Machine-learning estimates, not calculations

| Compound | Symmetry | System | Functional | Migration barrier [eV] |
|---|---|---|---|---|
| hexagonal BN | P6₃/mmc | Re interstitial migration, q=+2 | ML-predicted hybrid DFT (HSE06) | 0.66 |
| bulk 2H-MoS₂ | P6₃/mmc | Si interstitial migration, q=+4 | ML-predicted DFT (r2SCAN) | 1.55 |
| AsGa | - | C–vacancy pair moving on the As sublattice, q=-2 | estimated DFT (r2SCAN) | 2.6 |
| OZn | - | Pt interstitial migration, q=+2 | estimated DFT (r2SCAN) | 1.16 |